ML-r²SCAN+rVV10 gives P4/nmm SrTiN2(001) on Fd-3m Ge(110), fit 3 (remark: this method failed a lab check) a work of separation of 0.6 J/m².
ML-r²SCAN+rVV10 predicts that P-421m AgYTe2(100) on P31c Ge3N4(10-10) (remark: this method failed a lab check) has a work of separation of 1.4 J/m².
ML-r²SCAN+rVV10 gives orthorhombic Ca2Ga2O5(010)/cubic SrSe(100) (remark: this method failed a lab check) a work of separation of 0.9 J/m².
ML-r²SCAN+rVV10 gives hexagonal Pt2Si3(10-10)/cubic TiN(100) (remark: this method failed a lab check) a work of separation of 1.5 J/m².
ML-r²SCAN+rVV10 gives perovskite NdScO3(001)/cubic InSb(110) (remark: this method failed a lab check) a work of separation of 0.7 J/m².
ML-r²SCAN+rVV10 predicts that tetragonal PrSF(001)/cubic PbTe(100) (remark: this method failed a lab check) has a work of separation of 0.5 J/m².
ML-r²SCAN+rVV10 gives orthorhombic Ca3SiO(110)/cubic Co2MnSi(111) (remark: this method failed a lab check) a work of separation of 2.5 J/m².
ML-r²SCAN+rVV10 gives fcc Pd(111)/orthorhombic InS(010) (remark: this method failed a lab check) a work of separation of 2.4 J/m².
ML-r²SCAN+rVV10 predicts that Fm-3m Rb2S(110) on Fm-3m MgO(100) (remark: this method failed a lab check) has a work of separation of 0.3 J/m².
ML-r²SCAN+rVV10 predicts that cubic LiCl(100)/L10 NbIr(110) (remark: this method failed a lab check) has a work of separation of 0.9 J/m².
ML-r²SCAN+rVV10 predicts that cubic OsSi(110)/cubic KBr(100), fit 2 (remark: this method failed a lab check) has a work of separation of 0.4 J/m².
ML-r²SCAN+rVV10 gives tetragonal ZnSiAs2(100)/monoclinic ZnAs2(100) (remark: this method failed a lab check) a work of separation of 0.7 J/m².